Rough figures, taken from calculations and perturbed at random

{"formula": "monoclinic HfO2", "case": "nearest-neighbour configuration of Mg at a site normally held by Hf and an extra Cu atom between lattice sites", "xc": "approximate HSE06", "energy of the 0/-1 transition above the valence band top [eV]": 2.94}
{"formula": "hafnon, HfSiO4", "case": "Al_Si-Si_Hf complex", "xc": "approximate HSE06", "remark": "Al_Si–Si_Hf(+1) can rearrange into a lower defect; Al_Si–Si_Hf can rearrange into a lower defect; the host may rearrange around Al_Si–Si_Hf(+1); the host may rearrange around Al_Si–Si_Hf(+2)", "transition level above valence band (+2/+1) [eV]": -0.2}
{"formula": "α-quartz SiO2", "case": "Ga_Si-Ge_Si pair", "xc": "approximate HSE06", "energy of the +1/0 transition above the valence band top [eV]": 0.07}
{"formula": "wurtzite GaN", "case": "C_Ga-V_N pair", "xc": "approximate HSE06", "remark": "C_Ga–v_N can rearrange into a lower defect", "transition level above valence band (+2/+1) [eV]": 2.05}
{"formula": "α-Al2O3", "case": "nearest-neighbor pair of the Al vacancy and a Zn atom occupying an Al site", "xc": "approximate HSE06", "remark": "Zn_Al–v_Al(+1) can rearrange into a lower defect; Zn_Al–v_Al(0) can rearrange into a lower defect; Zn_Al–v_Al can rearrange into a lower defect", "energy of the +1/0 transition above the valence band top [eV]": 0.82}
{"formula": "β-Si3N4", "case": "first-neighbour pair formed by substitutional O on the N site and substitutional O on the N site", "xc": "approximate HSE06", "remark": "the host may rearrange around O_N–O_N(-2); some electrons of O_N–O_N(-3) may be the host's own", "transition level for -2/-3 relative to the VBM [eV]": 5.43}
{"formula": "wurtzite AlN", "case": "boron substituting for aluminum paired with silicon at an aluminum site", "xc": "approximate HSE06", "thermodynamic charge transition level (+2/+1) from the valence band [eV]": 0.25}
{"formula": "2H-MoS2", "sg": "P63/mmc", "case": "H_i interstitial beside a Mo vacancy", "xc": "approximate HSE06", "energy of the -1/-2 transition above the valence band top [eV]": 0.55}
{"formula": "wurtzite BeO", "case": "H interstitial beside a V_Be vacancy", "xc": "approximate HSE06", "0/-1 thermodynamic level (from VBM) [eV]": 1.41}
{"formula": "HfZrO4", "sg": "Pc", "case": "vacancy of Zr next to interstitial H, an ordered alloy", "xc": "approximate HSE06", "remark": "the host may rearrange around v_Zr–H_i(0)", "0/-1 charge-state transition energy above the VBM [eV]": 1.57}
{"formula": "zinc-blende BN", "case": "vacancy left by a missing B atom immediately neighbouring the N vacancy", "xc": "approximate HSE06", "ε(+1/0) above the valence band maximum [eV]": 2.06}
{"formula": "monoclinic ZrO2", "case": "Sc replacing a Zr atom next to Sc in place of one Zr atom", "xc": "approximate HSE06", "0/-2 ionization level above the VBM [eV]": 0.89}
{"formula": "beta-Ga2O3", "sg": "C2/m", "case": "missing O atom", "xc": "approximate HSE06", "+2/0 ionization level above the VBM [eV]": 2.89}
{"formula": "rhombohedral LaAlO3", "sg": "R-3c", "case": "Sr on La's site next to a vacancy of O", "xc": "approximate HSE06", "ε(+1/0) referenced to the valence band edge [eV]": 3.37}
{"formula": "4H-SiC", "sg": "P63mc", "case": "nearest-neighbour configuration of P substituting for Si and the B-on-C substitution", "xc": "approximate HSE06", "ε(+1/0) above the valence band maximum [eV]": 0.89}
{"formula": "cuprite Cu2O", "case": "nearest-neighbour pair of the O vacancy and the Mg_Cu substitutional defect", "xc": "approximate HSE06", "remark": "Mg_Cu–v_O(0) has rearranged away from the named sites", "energy of the 0/-1 transition above the valence band top [eV]": 1.87}
{"formula": "hexagonal La2O3", "case": "F_O substitutional defect as a nearest neighbour of a single Hf atom replacing La", "xc": "approximate HSE06", "ε(+2/+1) above the valence band maximum [eV]": 4.87}
{"formula": "diamond cubic Si", "sg": "Fd-3m", "case": "selenium on the silicon site", "xc": "approximate HSE06", "transition level above valence band (+1/0) [eV]": 0.79}
{"formula": "bulk 2H-WS2", "case": "C substituting for S next to C replacing a S atom", "xc": "approximate HSE06", "ε(0/-1) − E_V [eV]": 0.6}
{"formula": "c-In2O3", "case": "C_O substitutional defect with a single W atom replacing In as its nearest neighbour", "xc": "approximate HSE06", "remark": "C_O–W_In(+6) has rearranged away from the named sites; the host may rearrange around C_O–W_In(+6); C_O–W_In(+6) may not be converged; C_O–W_In(+5) has rearranged away from the named sites; the host may rearrange around C_O–W_In(+5); C_O–W_In(+5) may not be converged; a level of C_O–W_In may be missing", "+6/+5 charge-state transition energy above the VBM [eV]": 0.95}
{"formula": "cubic diamond (C)", "case": "Be on C's site next to Ge on C's site", "xc": "approximate HSE06", "energy of the -1/-2 transition above the valence band top [eV]": 4.25}
{"formula": "zinc-blende InP", "case": "P_In substitution beside a Be_In substitution", "xc": "approximate HSE06", "0/-1 level, VBM-referenced [eV]": 1.3}
{"formula": "SiGe, ordered as zinc blende (the real alloy is random)", "case": "Ge vacancy beside B substituting for Si", "xc": "approximate HSE06", "remark": "B_Si–v_Ge(+1) can rearrange into a lower defect; B_Si–v_Ge(0) can rearrange into a lower defect; at or just beyond a band edge in HSE06", "ε(+1/0) above the valence band maximum [eV]": 0.32}
{"formula": "cubic Y2O3", "case": "complex of a vacant O site and the Y vacancy", "xc": "approximate HSE06", "-1/-2 charge-state transition energy above the VBM [eV]": 4.52}